Estimates from a network trained on simulations for materials that may not exist

Within ML-r2SCAN+rVV10, C$_{12}$H$_{10}$Li$_2$V$_4$O$_{10}$ (P2$_1$/m) is found to have a modulus of elasticity in tension of 37.4 GPa.
La$_2$MgSn intermetallic (P4/mmm) was studied in ML-DFT-PBEsol, where its modulus of elasticity in tension equals 62 GPa.
the manganese iridium boride Mn$_2$IrB$_2$ (Cmmm) was studied in ML-DFT-r2SCAN, where its modulus of elasticity in tension equals 332 GPa.
Within ML-DFT-r2SCAN, Dy$_4$GeSe$_3$ (I4/mmm) is found to have a modulus of elasticity in tension of 129 GPa.
Within ML-r2SCAN+rVV10, NaNdCoWO$_6$ (P2$_1$) is found to have a modulus of elasticity in tension of 168 GPa.
Y2AgH12Os2Au (P-1) was studied in ML-DFT-r2SCAN, where its modulus of elasticity in tension equals 82 GPa.
Within ML-DFT-r2SCAN, La3Rh2BZn3 (P-62m) is found to have a modulus of elasticity in tension of 73 GPa.
U$_6$Bi$_2$Sb$_3$Te (C2/m) was studied in ML-r2SCAN+rVV10, where its modulus of elasticity in tension equals 88 GPa.